# ML estimates for possibly hypothetical materials

When ZrAgKTe3 (P21/m, no. 11) is calculated with ML-r2SCAN+rVV10, the ΔHf is -0.94 eV atom⁻¹. We ran ML-r2SCAN+rVV10 on the (110) surface of Rb4Ru2OCl10 (I4/mmm) and found that its surface formation energy is 0.24 J/m^2. We ran ML-r2SCAN+rVV10 on cubic VH2(111) on C-type Dy2O3(110) (remark: this method failed a lab check) and found that its ideal work of separation (W_sep) is 0.94 J/m^2. When the (01-15) surface of Sc2Ir3In (R-3m) is calculated with ML-r2SCAN meta-GGA, the workfunction is 4.13 eV. We ran ML-r2SCAN meta-GGA on a-Hf–Ta–P (74 at.% Hf, 8 at.% Ta and 18 at.% P) (remark: a learned potential made the glass; the modulus is about 15% above a fully relaxed glass's) and found that its tensile modulus is 126 GPa. We ran ML-r2SCAN on a learned potential's paths on As migration by the interstitial mechanism in La3AsS3 (R3c) (charge: 1, path: the easiest) and found that its migration energy ΔEm is 0.55 eV. We ran ML-r2SCAN+rVV10 on amorphous Zn75Se18W7 oxide (remark: a learned potential made the glass) and found that its tensile modulus is 72 GPa. When In7Y3As4 (Cmmm, no. 65) is calculated with ML-r2SCAN meta-GGA, the modulus of rigidity (G) is 24.0 GPa.